Output of a DFT surrogate (not simulated directly)

ML-r2SCAN with HSE06's shift predicts that glassy B$_{31.9}$Mg$_{10.1}$O$_{58}$ (remark: a learned potential made the glass; this method failed a lab check) has a predicted optical band gap E$_g$ from the Tauc plot of 7.16 eV.

ML-r2SCAN+rVV10 gives orthorhombic potassium tantalum selenide K$_3$TaSe$_4$ (Pmn2$_1$) an effective mass of electrons of 2.21 m_e.

ML-HSE predicts that Ce3SiAs3PH4 (P63mc) has a predicted band gap E$_g$ of 0.74 eV.

ML-r²SCAN predicts that the (021) surface of Sr3BaTe4 (Cmmm) has an E$_{vac}$ − E$_{VBM}$ of 4.61 eV.